Values estimated by a neural network for known or invented materials.

With ML-r2SCAN+rVV10, we obtain for Ba14AgGe3As13 (C2/m, no. 12) a ΔE_f of -1.2 eV atom⁻¹.

Calculations on WCNH glass (atomic ratio W:C:N:H = 12:43:22:23, mass density 1.940 g cm⁻³) with ML-r2SCAN+rVV10 (remark: a learned potential made the glass) yield a Young's modulus of elasticity of 120 GPa.

With ML-r2SCAN+rVV10, we obtain for K8As2Se (Immm, no. 71) an average electron effective mass of 0.22 m_0.

Calculations on β-Al1.5In0.25Ga0.25O3/β-Al0.5In0.25Ga1.25O3 on β-Ga2O3(010) with an ML model of a dielectric-dependent hybrid with spin–orbit coupling (remark: this method failed a lab check) yield a conduction-band offset (β-Al0.5In0.25Ga1.25O3 minus β-Al1.5In0.25Ga0.25O3) of -0.7 eV.

With ML-r2SCAN+U and HSE06, we obtain for Ca2MnSbO6 (P2_1/m, no. 11) a high-frequency dielectric constant of 4.2.

With ML-HSE06, we obtain for the (100) surface of Mg14SnHgTe18 (P2/m, no. 10) (from the bulk band edges) an IP of 5.2 eV.

Calculations on the MgS/InAlP (In content 81.25%) heterojunction on InP(001) with ML-HSE06 with spin–orbit coupling (remark: this method failed a lab check) yield a conduction-band offset (In0.8125Al0.1875P minus MgS) of -0.7 eV.

With ML-r2SCAN+U and HSE06, we obtain for MnVO4 (C2/c, no. 15) a static dielectric constant κ of 13.